Machine-learning estimates, not calculations

monoclinic ZrO2 [P21/c], Cu at an interstitial site immediately neighbouring one Y atom in place of a host Zr atom
functional: surrogate HSE06
E_B (neutral): 4.57 eV

HfO2 [Pca21], Be at a site normally held by Hf directly beside a single Ti atom replacing Hf
functional: surrogate HSE06
binding energy (positive if they attract) (Be_Hf(-2) + Ti_Hf(-2) → Be_Hf–Ti_Hf(-4)): -0.36 eV

α-Al2O3 [R-3c], nearest-neighbour pair of Li occupying one Al site and an empty Al lattice site
functional: ML-HSE06
complex binding energy for total charge -4: -0.89 eV

3C-SiC, 0 state of Co on the Si site paired with a Si vacancy
functional: ML-estimated HSE06
rate-limiting migration barrier: 4.66 eV